| compound | theory | remark | density [g cm⁻³] |
|---|---|---|---|
| amorphous Te66Au13Al12Ti9 oxide | ML-r2SCAN+rVV10 | a learned potential made the glass | 5.46 |